Surrogate-model predictions

{"formula": "polar orthorhombic HfO2", "case": "nearest-neighbor pair of Lu on the Hf site and Fe substituting for Hf", "xc": "ML-estimated HSE06", "binding energy for Fe_Hf(0) + Lu_Hf(-1) → Fe_Hf–Lu_Hf(-1) [eV]": 0.14}